Properties predicted by machine learning for possibly hypothetical materials (not simulated directly).

Calculations on a dilute Bi solute in Ga in R-3m with ML-r2SCAN+rVV10 yield a heat of solution from its element of 1.00 eV.
With ML-r2SCAN, we obtain for the (010) surface of Rb3Bi2V3O12 in C2/c an ionization potential of 5.45 eV.
Calculations on Ga(010) on InTaO4(−111) (wolframite structure) with ML-r2SCAN+rVV10 with HSE06 band edges yield an electron barrier of 1.71 eV.
With ML-r2SCAN, we obtain for a largely disordered LaRu/a-Al₂O₃ stack (remark: a learned potential made the glass; this method failed a lab check) an effective work function of 3.19 eV.
Calculations on leningradite Cl₂Cu₃O₈PbV₂ with ML-r2SCAN (remark: without LO-TO splitting) yield a top optical phonon of 912 cm⁻¹.
With ML-r2SCAN+rVV10, we obtain for AgRbS₄SbSc in P1 a shear modulus of 15.9 GPa.
Calculations on paired Se-on-Na and Na-on-Se antisites in sodium calcium selenide (NaCa₂Se) in R-3m (charge: 0) with ML-r2SCAN+rVV10 yield an energy to exchange two nearby atoms of 1.82 eV.
Calculations on HfNb2B6 in P6/mmm with ML-r2SCAN yield an estimated band gap of 0.00 eV.